# Predictions of a model fitted to DFT for known or invented materials (not simulated directly)

Calculations on the (Li_Ta + Ta_Li) defect complex in lithiotantite (LiTa3O8) (charge: 0) with ML-r²SCAN yield a swap energy ΔE_swap for two nearby atoms of 1.81 eV.

Calculations on the (Tl_Ni + Ni_Tl) defect complex in Cs4Tl4Ni3I21F5 [Pm] (charge: 0) with ML-r2SCAN+rVV10 yield a swap energy ΔE_swap for two nearby atoms of 0.80 eV.

With ML-r2SCAN+rVV10, we obtain for the (K_Cs + Cs_K) defect complex in CsKS [P1] (charge: 0) a swap energy ΔE_swap for two nearby atoms of -0.02 eV.

With ML-r2SCAN+rVV10, we obtain for the (F_O + O_F) defect complex in C14H8Cu2F6O [C2/c] (charge: 0) a swap energy ΔE_swap for two nearby atoms of 2.00 eV.

With ML-r²SCAN, we obtain for Ni and Sn on each other's sites in NiSn(WO4)2 [C2/m] (charge: 0) a swap energy ΔE_swap for two nearby atoms of 1.29 eV.

With ML-r²SCAN, we obtain for the (Ru_Pt + Pt_Ru) defect complex in Pt3RuO8 [Immm] (charge: 0) a swap energy ΔE_swap for two nearby atoms of -0.06 eV.

With ML-r²SCAN, we obtain for the (Cd_Zn + Zn_Cd) defect complex in Sr2CdZnO2S2 [P3m1] (charge: 0) a swap energy ΔE_swap for two nearby atoms of -0.04 eV.

Calculations on Co and Mn on each other's sites in MnCoSi [Pnma] (charge: 0) with ML-r²SCAN yield a swap energy ΔE_swap for two nearby atoms of 1.53 eV.

With ML-r2SCAN+rVV10, we obtain for the (Tl_Pb + Pb_Tl) defect complex in Tl4PbSe3 [I4/mcm] (charge: 0) a swap energy ΔE_swap for two nearby atoms of 0.11 eV.

With ML-r²SCAN, we obtain for the (Zr_N + N_Zr) defect complex in Mg3Zr4N7 [I4/mmm] (charge: 0) a swap energy ΔE_swap for two nearby atoms of 10.54 eV.

With ML-r2SCAN+rVV10, we obtain for the (Mo_W + W_Mo) defect complex in MgMo3W3S13 [P-6m2] (charge: 0) a swap energy ΔE_swap for two nearby atoms of -0.09 eV.

With ML-r²SCAN, we obtain for the (Sb_Ac + Ac_Sb) defect complex in Ac3SbO7 [Ccce] (charge: 0) a swap energy ΔE_swap for two nearby atoms of 2.97 eV.

With ML-r²SCAN, we obtain for the (C_Si + Si_C) defect complex in Si2C [P42/ncm] (charge: 0) a swap energy ΔE_swap for two nearby atoms of 2.44 eV.

With ML-r2SCAN+rVV10, we obtain for the (B_Ga + Ga_B) defect complex in Ag2GaBTe4 [I-4] (charge: 0) a swap energy ΔE_swap for two nearby atoms of 0.56 eV.

With ML-r²SCAN, we obtain for Ni and Y on each other's sites in Y13Al7Co4Ni3 [P-42m] (charge: 0) a swap energy ΔE_swap for two nearby atoms of 2.40 eV.

With ML-r²SCAN, we obtain for the (F_Sn + Sn_F) defect complex in SnF4 [Ccce] (charge: 0) a swap energy ΔE_swap for two nearby atoms of 8.07 eV.

Calculations on the (Mn_Ni + Ni_Mn) defect complex in spinel Ni2MnO4 (charge: 0) with ML-r2SCAN+U yield a swap energy ΔE_swap for two nearby atoms of 0.93 eV.

With ML-r²SCAN, we obtain for Sn and Ni on each other's sites in Sc4Ni7Sn6 [Im-3m] (charge: 0) a swap energy ΔE_swap for two nearby atoms of 1.90 eV.

Calculations on the (Sb_In + In_Sb) defect complex in ordered InSb0.5P0.5 [I-42d] (charge: 0) with ML-r2SCAN+rVV10 yield a swap energy ΔE_swap for two nearby atoms of 2.44 eV.

Calculations on Be and Zn on each other's sites in BeZn3Te4 [P-4n2] (charge: 0) with ML-r²SCAN yield a swap energy ΔE_swap for two nearby atoms of 0.00 eV.

With ML-r²SCAN, we obtain for Si and Co on each other's sites in Co2SiN3 [Cmc21] (charge: 0) a swap energy ΔE_swap for two nearby atoms of 1.89 eV.

With ML-r²SCAN, we obtain for the (Ca_B + B_Ca) defect complex in KCaBO3 [C2/c] (charge: 0) a swap energy ΔE_swap for two nearby atoms of 3.73 eV.

With ML-r²SCAN, we obtain for the (Cu_Zn + Zn_Cu) defect complex in YCu4Zn4Ga4 [I4/mmm] (charge: 0) a swap energy ΔE_swap for two nearby atoms of 0.07 eV.

Calculations on Bi and Ge on each other's sites in Bi2GeTe4 [P213] (charge: 0) with ML-r2SCAN+rVV10 yield a swap energy ΔE_swap for two nearby atoms of -0.01 eV.